Estimated by a model fitted to DFT

1. zinc-blende GaP [F-43m], Vac_Ga-Ti_Ga pair: ML-estimated HSE06 binding energy (positive if they attract) (Ti_Ga(0) + v_Ga(-2) → Ti_Ga–v_Ga(-2)) 1.04 eV
2. sphalerite ZnSe, Vac_Se-Sn_Zn pair: ML-predicted HSE06 binding energy (positive if they attract) (Fermi level at mid-gap) 0.85 eV
3. wurtzite ZnO [P63mc], C on O's site next to C on Zn's site: ML-estimated HSE06 binding energy (positive if they attract) (C_O(-1) + C_Zn(+1) → C_O–C_Zn(0)) 3.14 eV
4. rutile GeO2 [P42/mnm], C on O's site next to Mg on Ge's site: ML-estimated HSE06 binding energy (positive if they attract) (Fermi level at the valence band's top) 3.48 eV